crystal  symmetry  case  functional  result
Rb2Mg5As3P  No. 2  neutral As vacancy (V_As), As-rich chemical potentials  ML-DFT-r2SCAN  defect formation enthalpy ΔHf 3.84 eV
BaCa4O5  No. 12  Ba–Ca exchange defect, charge: 0  ML-DFT-r2SCAN  total energy change on exchanging the positions of two nearby atoms 0.25 eV